{"formula": "a-SiO2/a-HfO2 interface with Sm–Na oxide interlayer (cation ratio 50:50)", "xc": "ML-r2SCAN meta-GGA", "remark": "a learned potential made the glass; this method failed a lab check; the HfO2 is largely crystalline", "threshold voltage shift [V]": -1.117}